Surrogate-model predictions

We ran estimated r²SCAN+rVV10 on a hexagonal Ru2B3 (10-12)/hexagonal WSe2 (0001) junction (remark: this method failed a lab check: work of separation) and found that its work of separation is 0.89 J/m².
We ran estimated r²SCAN+rVV10 on Fd-3m LiGa(111) on P-3m1 CaI2(0001) (remark: this method failed a lab check: work of separation) and found that its work of separation is 0.23 J/m².
When an orthorhombic PdSi (011)/tetragonal MnGa (001) junction is calculated with estimated r²SCAN+rVV10, the work of separation is 3.08 J/m².
When a cubic Fe (110)/hexagonal CaAgAs (0001) junction is calculated with estimated r²SCAN+rVV10 (remark: this method failed a lab check: work of separation), the work of separation is 1.24 J/m².
We ran estimated r²SCAN+rVV10 on I4/mmm Pt2Si(101) on Pm-3m MgAu(111) and found that its work of separation is 2.3 J/m².
We ran estimated r²SCAN+rVV10 on a B2 VTc (110)/monoclinic Bi2O3 (10-1) junction (remark: this method failed a lab check: work of separation) and found that its work of separation is 1.49 J/m².
When F-43m ScPtSb(110) on Pnma SnS(100) is calculated with estimated r²SCAN+rVV10, the work of separation is 0.99 J/m².
When a Fe (110)/ZrO2 (−111) (baddeleyite type) stack is calculated with estimated r²SCAN+rVV10 (remark: this method failed a lab check: a work of adhesion's change between two substrates), the work of separation is 1.71 J/m².
We ran estimated r²SCAN+rVV10 on P-3m1 La2O3(0001) on C2/c BiVO4(110) and found that its work of separation is 0.9 J/m².
We ran estimated r²SCAN+rVV10 on P63/mmc Be(0001) on 4H SiC(0001)B (remark: this method failed a lab check: work of separation) and found that its work of separation is 3.13 J/m².
When a cubic ScAuSn (110)/tetragonal BaTiO3 (110) junction is calculated with estimated r²SCAN+rVV10, the work of separation is 1.62 J/m².
When a cubic CuBr (110)/chalcopyrite MgGeP2 (101) junction is calculated with estimated r²SCAN+rVV10, the work of separation is 0.82 J/m².
We ran estimated r²SCAN+rVV10 on a cubic YMg (100)/orthorhombic Y4C5 (010) junction and found that its work of separation is 2.97 J/m².
When a B2 HoMg (100)/wurtz-stannite Cu2MgSiS4 (010) junction is calculated with estimated r²SCAN+rVV10 (remark: this method failed a lab check: work of separation), the work of separation is 2.04 J/m².
We ran estimated r²SCAN+rVV10 on a rock-salt KI (110)/cubic CdS (110) junction and found that its work of separation is 0.35 J/m².
We ran estimated r²SCAN+rVV10 on a hexagonal Ru (0001)/rutile RuO2 (101) junction and found that its work of separation is 3.04 J/m².
We ran estimated r²SCAN+rVV10 on a TaN (10-10) (P-62m)/rhombohedral BiI3 (0001) junction (remark: this method failed a lab check: work of separation) and found that its work of separation is 1.33 J/m².
When I-42d MgSiAs2(110) on I4/mmm Na2HgO2(001) is calculated with estimated r²SCAN+rVV10, the work of separation is 0.45 J/m².
When an orthorhombic SrRuO3 (010)/hexagonal Zr5Si3 (10-10) junction is calculated with estimated r²SCAN+rVV10, the work of separation is 4.93 J/m².
When a tetragonal ZrAl3 (001)/tetragonal FePt (101) junction is calculated with estimated r²SCAN+rVV10, the work of separation is 3.88 J/m².
We ran estimated r²SCAN+rVV10 on an orthorhombic ZrGe2 (010)/orthorhombic VB (010) junction and found that its work of separation is 4.16 J/m².
We ran estimated r²SCAN+rVV10 on a CuAu (101)/delafossite-structured PdCoO2 (01−11) stack (remark: this method has passed no lab check, and failed one on pairs that react) and found that its work of separation is 1.77 J/m².
When a Mn5Si3-type Y5Si3 (0001)/bcc Li (111) junction is calculated with estimated r²SCAN+rVV10, the work of separation is 1.58 J/m².
When a cubic SrHg (100)/bcc Cs (100) junction is calculated with estimated r²SCAN+rVV10, the work of separation is 0.66 J/m².
When a Re (0001)/antifluorite-structured Li2O (110) stack is calculated with estimated r²SCAN+rVV10 (remark: this method failed a lab check: a work of adhesion's change between two substrates), the work of separation is 1.43 J/m².
When a C49 ZrSi2 (001)/rhombohedral SrSn2As2 (0001) junction is calculated with estimated r²SCAN+rVV10, the work of separation is 0.88 J/m².
When a hexagonal Hf3Al3C5 (0001)/antiperovskite Ti3AlN (110) junction is calculated with estimated r²SCAN+rVV10, the work of separation is 3.51 J/m².
We ran estimated r²SCAN+rVV10 on an orthorhombic Pt2Ge3 (201)/monoclinic Nb2Se3 (10-1) junction and found that its work of separation is 0.97 J/m².
When an orthorhombic Y3Ge5 (010)/cubic BaMoO3 (100) junction is calculated with estimated r²SCAN+rVV10, the work of separation is 2.06 J/m².
We ran estimated r²SCAN+rVV10 on a tetragonal TiAl (101)/pyroxene-type BiGaO3 (001) junction (remark: this method failed a lab check: work of separation) and found that its work of separation is 2.3 J/m².
We ran estimated r²SCAN+rVV10 on a cubic YIr2 (110)/orthorhombic Pd3Te2 (010) junction and found that its work of separation is 3.14 J/m².
When a cubic ScN (100)/cubic ZnS (110) junction is calculated with estimated r²SCAN+rVV10, the work of separation is 0.54 J/m².